Learned estimates of DFT results for known or invented materials (not calculations)

Formula, Method, Remark, Gate electrode EWF [eV]
crystalline RuMo on amorphous ZrO2, ML-DFT-r2SCAN, a learned potential made the glass; this method failed a lab check, 4.1
interface between VW and alumina, ML-DFT-r2SCAN, a learned potential made the glass; this method failed a lab check, 3.9
interface between MoY and silica, ML-DFT-r2SCAN, a learned potential made the glass; this method failed a lab check, 3.2
interface between Mn3Ag and zirconia, ML-DFT-r2SCAN, a learned potential made the glass; this method failed a lab check, 4.1
interface between Sn3Nb and hafnium oxide, ML-DFT-r2SCAN, a learned potential made the glass; this method failed a lab check, 4.2
interface between crystalline Nb3Pt and hafnium oxide, ML-DFT-r2SCAN, a learned potential made the glass; this method failed a lab check, 3.9
interface between Pd3Zr and silica, ML-DFT-r2SCAN, a learned potential made the glass; this method failed a lab check, 4.2
Mo3Cu on amorphous Al2O3 with 7 O/nm² between them, ML-DFT-r2SCAN, a learned potential made the glass; this method failed a lab check, 5.0
interface between largely disordered RuSr and hafnium oxide, ML-DFT-r2SCAN, a learned potential made the glass; this method failed a lab check, 3.4
"interface between crystalline AlWC2 and alumina, interfacial oxygen 2 nm⁻²", ML-DFT-r2SCAN, a learned potential made the glass; this method failed a lab check, 3.9
interface between NiSc and zirconia, ML-DFT-r2SCAN, a learned potential made the glass; this method failed a lab check, 3.6
interface between crystalline Co3W and alumina, ML-DFT-r2SCAN, a learned potential made the glass; this method failed a lab check, 4.6
interface between BiW and silica, ML-DFT-r2SCAN, a learned potential made the glass; this method failed a lab check, 4.0
"interface between Nb3W and hafnium oxide, interfacial oxygen 7 nm⁻²", ML-DFT-r2SCAN, a learned potential made the glass; this method failed a lab check, 4.2
"interface between largely disordered PtY and hafnium oxide, interfacial oxygen 2 nm⁻²", ML-DFT-r2SCAN, a learned potential made the glass; this method failed a lab check, 3.5
AuY on amorphous HfO2, ML-DFT-r2SCAN, a learned potential made the glass; this method failed a lab check, 3.4
interface between Pt3Hf and hafnium silicate, ML-DFT-r2SCAN, a learned potential made the glass; this method failed a lab check, 4.8
"interface between crystalline InRu and alumina, interfacial oxygen 2 nm⁻²", ML-DFT-r2SCAN, a learned potential made the glass; this method failed a lab check, 4.8
crystalline Ta3SrN4 on amorphous Al2O3 with 7 O/nm² between them, ML-DFT-r2SCAN, a learned potential made the glass; this method failed a lab check, 4.5
AuZr on amorphous ZrO2 with 2 O/nm² between them, ML-DFT-r2SCAN, a learned potential made the glass; this method failed a lab check, 3.7
interface between AgPt and hafnium silicate, ML-DFT-r2SCAN, a learned potential made the glass; this method failed a lab check, 4.5
"interface between MgRu and zirconia, interfacial oxygen 4.5 nm⁻²", ML-DFT-r2SCAN, a learned potential made the glass; this method failed a lab check, 3.7
crystalline Sc3Zr on amorphous ZrO2 with 2 O/nm² between them, ML-DFT-r2SCAN, a learned potential made the glass; this method failed a lab check, 3.4
interface between PbTi and alumina, ML-DFT-r2SCAN, a learned potential made the glass; this method failed a lab check, 4.1